Machine-learning estimates, not calculations

| crystal | functional | remark | result |
|---|---|---|---|
| trigonal CaCd<sub>2</sub>Sb<sub>2</sub>(0001) deposited on trigonal silica(10-10) | ML-estimated r2SCAN+rVV10 | - | work of separation (WoS) 1.19 J/m^2 |
| L12 NbRh<sub>3</sub>(100) deposited on cubic rubidium fluoride (100) | ML-estimated r2SCAN+rVV10 | this method failed a lab check: work of separation | work of separation (WoS) 0.95 J/m^2 |
| cubic bismuth orthosilicate (110) deposited on rhombohedral iridium trifluoride (10-14) | ML-estimated r2SCAN+rVV10 | - | work of separation (WoS) 2.14 J/m^2 |
| cubic nickel monoaluminide (110) deposited on rhombohedral molybdenum disulfide (0001) | ML-estimated r2SCAN+rVV10 | this method failed a lab check: work of separation | work of separation (WoS) 0.53 J/m^2 |
| cubic barium oxide (100) deposited on β-CdUO<sub>4</sub>(010) | ML-estimated r2SCAN+rVV10 | - | work of separation (WoS) 0.51 J/m^2 |
| magnesium(0001) on a corundum-type alumina(11−20) substrate | ML-estimated r2SCAN+rVV10 | this method failed a lab check: a work of adhesion's change between two substrates | interfacial cleavage energy 1.12 J/m^2 |
| P4/mmm TiAlN2(001) [rock salt (100)] on P63/mmc Zr2InN(0001) | ML-estimated r2SCAN+rVV10 | - | work of separation (WoS) 3.18 J/m^2 |
| rhombohedral NaScO<sub>2</sub>(10-14) deposited on cubic potassium chloride (100) | ML-estimated r2SCAN+rVV10 | - | work of separation (WoS) 0.36 J/m^2 |